Task: estimate the ML-r²SCAN+rVV10 with HSE06 band edges result for Pm3̄m BaNbO₃(110)/P4̄m2 InGaSb₂(100) [zincblende (110)] (remark: this method failed a lab check).
Answer: electron barrier -0.11 eV

Task: estimate the ML-DFT-PBEsol result for BPd₂ (space group I4/mmm, #139).
Answer: resistivity at 300 K 7.2 μΩ cm

Q: What does ML-r²SCAN+rVV10 give for La₅P₄AuSe₁₀ (space group C2/c, #15) (at 300 K)?
A: The isotopically pure lattice thermal conductivity is 0.74 W/(m K).

Task: estimate the ML-DFT-HSE06 result for Ni₂OCl₂ (space group Fddd, #70).
Answer: electronic permittivity 3.94

Q: What does ML-DFT-r2SCAN give for the La₃BiNTe (100) surface (space group P2₁/m, #11)?
A: The surface energy is 0.53 J/m2.

Task: estimate the ML-DFT-r2SCAN result for the Fe₆PdIn₅ (100) surface (space group Cmmm, #65).
Answer: work function 4.37 eV

Q: What does ML-r²SCAN+rVV10 with HSE06 band edges give for CoAl(110) on Ta2O5(100) (B-type pentoxide structure)?
A: The electron barrier is 0.90 eV.

Q: What does ML-r²SCAN+rVV10 with HSE06 band edges give for a Cr_{Ga} center in Ga₂NAs (space group I4̄2d, #122) (in the growth that favours it most) (remark: further charges may be stable)?
A: The formation energy with Fermi level in mid gap is 1.45 eV.

Q: What does ML-DFT-HSE06 give for the LiSr₃TaO₆ (011̄2) surface (space group R3̄c, #167) (from the bulk band edges)?
A: The ionization potential is 4.07 eV.

Q: What does ML-r²SCAN+rVV10 with HSE06 band edges give for Pnma YF₃(010)/Pn3̄m SiC₂N₄(110)?
A: The valence offset (film less substrate) is -3.36 eV.

Q: What does ML-DD-RSH-CAM give for Te on Sb's site in BaSbO2I (space group Cmcm) (remark: further charges may be stable)?
A: The transition level above valence band (+1/0) is 3.04 eV.

Q: What does ML-r²SCAN+rVV10 give for (CNa₄)₄P₄S₈·2H₂O (space group Pbam, #55)?
A: The hole mass is 4.2 m_e.

Q: What does ML-r²SCAN+rVV10 with HSE06 band edges give for monolayer MoSi₂N₄ in contact with Ta(110) (remark: this method failed a lab check)?
A: The electron barrier is 0.61 eV.

Q: What does ML-r²SCAN+rVV10 with HSE06 band edges give for Zr(0001) on Sr2TiO4(001) (K2NiF4 structure)?
A: The electron barrier is -0.23 eV.

Q: What does ML-DFT-r2SCAN give for La2MgAlC (space group P4/mmm)?
A: The plasma frequency is 3.30 eV.

Q: What does ML-r²SCAN+rVV10 with HSE06 band edges give for TiN(001) deposited on Li₂SiO₃(100) (lithium metasilicate type)?
A: The electron barrier is 1.92 eV.

Q: What does ML-DFT-r2SCAN give for CsLaMgBr6 (space group P-31c)?
A: The electronic permittivity by r2SCAN is 2.82.

Q: What does ML-r²SCAN with HSE06 band edges give for TaB on Si(001) (remark: this method failed a lab check)?
A: The electron barrier is 0.48 eV.

Task: estimate the ML-r²SCAN+rVV10 result for a-Hf₀.₄₃Ti₀.₃₅Si₀.₂₂O₂ (remark: a learned potential made the glass).
Answer: Young's modulus 115 GPa

Task: estimate the ML-DFT-r2SCAN result for Cd in Pd at 600 K.
Answer: free energy of segregation to grain boundaries -0.15 eV

Task: estimate the ML-DFT-HSE06 result for a-As₀.₂₃S₀.₇₇ (remark: a learned potential made the glass).
Answer: estimated gap without tail states 2.87 eV

Task: estimate the ML-r²SCAN+rVV10 result for P4̄2₁m BaSe₃(001) covered by F4̄3m AlP(100) (remark: this method failed a lab check).
Answer: work of separation 1.92 J/m²

Task: estimate the ML-DFT-r2SCAN result for Sr₆GeO₈ (space group Fm3̄m, #225).
Answer: hole mass 1.80 m_e

Task: estimate the ML-r²SCAN+rVV10 result for F-43m BP(110) on Fm-3m Rb2PtCl6(111) (remark: this method failed a lab check).
Answer: work of separation 0.23 J/m²